These calculated values have been blurred a little, so none is exact

According to approximate HSE06, Si-site Ge neighboring Si-site vanadium in 4H-carborundum has a binding energy of the complex (Ge_Si[0] + vanadium_Si[+] -> (Ge_Si-vanadium_Si)[+], positive means attraction) of 0.05 eV.
According to approximate HSE06, the N_O-Ti_Hf complex in polar orthorhombic HfO2 has a binding energy of the -5 complex of -0.13 eV.